Estimates, from a fitted model

Table. ML-estimated volume per atom [Å³].
BaTb2Tm2CoO8, 13.71
KLiGaPO4F, 12.32
Tb2GeSeO4, 14.88
K3Tl0.4Ge0.6Au5, 25.6
SrRbF3, 20.1
LiYb3Ge2O8F2, 12.01
AgHgOBr, 22.0
Ge2NiOs3Y3, 17.88
Yb2Sn5Rh3, 20.6
Li2Mg3Os3O10, 10.49
BaLaLiSe3, 27.9
WAsSi4Cl2O6, 18.27
AlF2, 13.49
Al3Si3O10F, 11.11
NbBiF8, 15.41
Ba2YCd0.02CoCu1.98O7, 13.64
Er2W3MoO12, 12.26
GdPd2Sn, 19.22
KBi6S4Cl6O8, 20.1
Li3Nd2Br9, 27.2
Mg2Sm3Nb3O14 (R-3m), 12.49
ErZnPt2, 17.52
K5GeSb3 (P2_1/c), 36.4
Si6O5N4F2, 12.36